Rough figures, taken from calculations and perturbed at random

| Formula | Space group | System | Method | Remark | Migration energy barrier along the [0 0 1] direction [eV] |
|---|---|---|---|---|---|
| HfO2 | P21/c | Y migration by the vacancy mechanism, monoclinic, on Hf's site, paired with a vacancy of Hf, charge -5 | approximate HSE06 | The guest and the vacancy have formal charges of one sign, so they may repel, and be kept together only by the definition | 2.72 |